Surrogate-model predictions

1. beryllium(0001)/antifluorite-type lithium oxide (110): ML-estimated r2SCAN+rVV10 (remark: this method failed a lab check: a work of adhesion's change between two substrates) work of separation 1.62 J m⁻²
2. tantalum disilicide (0001) (P6_422)/Co2Al9(101) (P2_1/c): ML-estimated r2SCAN+rVV10 work of separation 3.6 J m⁻²
3. Ta3AlC2(0001) (P6_3/mmc)/molybdenum diboride (10-14) (R-3m): ML-estimated r2SCAN+rVV10 work of separation 5.19 J m⁻²
4. SrZn2P2(0001) (P-3m1)/molybdenum disulfide (0001) (P6_3/mmc): ML-estimated r2SCAN+rVV10 work of separation 0.37 J m⁻²
5. Pnma NiGe(011) on P4/mmm NbRu(110): ML-estimated r2SCAN+rVV10 work of separation 3.65 J m⁻²
6. Fm-3m Fe3Si(110) on Pm-3m Ca3SnO(110): ML-estimated r2SCAN+rVV10 (remark: this method failed a lab check: work of separation) work of separation 1.31 J m⁻²
7. tetraindium tritelluride (010) (Pnnm)/Na3OCl(100) (Pm-3m): ML-estimated r2SCAN+rVV10 work of separation 0.45 J m⁻²
8. gallium antimonide (100) (F-43m)/copper(I) iodide (100) (F-43m): ML-estimated r2SCAN+rVV10 work of separation 0.77 J m⁻²
9. Pm-3m ScPt(110) on Im-3m Ta(100): ML-estimated r2SCAN+rVV10 work of separation 3.31 J m⁻²
10. Co2FeAl(100) (Fm-3m)/rhodium(111) (Fm-3m): ML-estimated r2SCAN+rVV10 work of separation 4.8 J m⁻²
11. V3B4(001) (Immm)/magnesium metagermanate (110) (C2/c): ML-estimated r2SCAN+rVV10 (remark: this method failed a lab check: work of separation) work of separation 1.87 J m⁻²
12. vanadium monoboride (010) (Cmcm)/Pd3Sn(100) (Pm-3m): ML-estimated r2SCAN+rVV10 work of separation 4.34 J m⁻²
13. silica(10-11) (P3_221)/magnesium niobate (010) (Pbcn): ML-estimated r2SCAN+rVV10 work of separation 2.3 J m⁻²
14. barium(110)/CrB-type niobium monoboride (010): ML-estimated r2SCAN+rVV10 (remark: this method has passed no lab check, and failed one on pairs that react) work of separation 1.56 J m⁻²
15. Sr(001) on MgGa2O4(001) (spinel structure): ML-estimated r2SCAN+rVV10 (remark: this method failed a lab check: a work of adhesion's change between two substrates) work of separation 1.18 J m⁻²
16. PtSn2(110) (Fm-3m)/silver indium selenide (101) (I-42d): ML-estimated r2SCAN+rVV10 (remark: this method failed a lab check: work of separation) work of separation 0.74 J m⁻²
17. Ti3InN(111) (Pm-3m)/MgPd(111) (Pm-3m): ML-estimated r2SCAN+rVV10 work of separation 3.11 J m⁻²
18. rhodium(111) (Fm-3m)/rhodium silicide (110) (P2_13): ML-estimated r2SCAN+rVV10 work of separation 4.07 J m⁻²
19. aluminum carbide (0001) (R-3m)/ruthenium ditelluride (111) (Pa-3): ML-estimated r2SCAN+rVV10 work of separation 0.57 J m⁻²
20. TiAl(101) on Sc-ended ScB2(11−21) (aluminium diboride structure): ML-estimated r2SCAN+rVV10 (remark: this method has passed no lab check, and failed one on pairs that react) work of separation 2.18 J m⁻²
21. Nb5Se4(110) (I4/m)/strontium peroxide (001) (I4/mmm): ML-estimated r2SCAN+rVV10 (remark: this method failed a lab check: work of separation) work of separation 2.23 J m⁻²
22. rhodium(100) (Fm-3m)/cadmium fluoride (111) (Fm-3m): ML-estimated r2SCAN+rVV10 (remark: this method failed a lab check: work of separation) work of separation 0.93 J m⁻²
23. Fm-3m PaAs(100) on I41/amd BaCu2O2(001): ML-estimated r2SCAN+rVV10 (remark: this method failed a lab check: work of separation) work of separation 2.31 J m⁻²
24. Fm-3m LuS(100) on R-3m KLuS2(10-11): ML-estimated r2SCAN+rVV10 (remark: this method failed a lab check: work of separation) work of separation 0.51 J m⁻²